## Zn26Sb27P (space group F-43m)
ML-r2SCAN meta-GGA results
estimated band gap: 0.1 eV

## a-ZrO2/crystalline Al3Ta interface
ML-r2SCAN meta-GGA results
remark: a learned potential made the glass; this method failed a lab check
effective work function: 3.7 eV

## BaYAgTe3 (space group Cmcm), Mg interstitial defect, in the growth that favours it most
ML-r2SCAN+rVV10 with HSE06 band edges results
remark: further charges may be stable
formation energy with Fermi level in mid gap: 1.9 eV

## Pd5Zn2Sb(010) (space group Fmm2)
ML-RPBE results
adsorption energy of CO by RPBE: -1.0 eV